Estimated by a model fitted to DFT

| compound | space group | case | theory | remark | result |
|---|---|---|---|---|---|
| alpha-Al2O3 | R-3c | B on the Al site next to a Fe atom occupying an Al site | ML-estimated HSE06 | shallow levels aren't counted | (+2/+1) level measured from the valence band maximum 0.6 eV |
| HfZrO4 | Pc | Y replacing a Hf atom beside substitutional Sc on the Hf sublattice, an ordered alloy | ML-HSE06 | shallow levels aren't counted | ε(0/-2) referenced to the valence band edge 1.18 eV |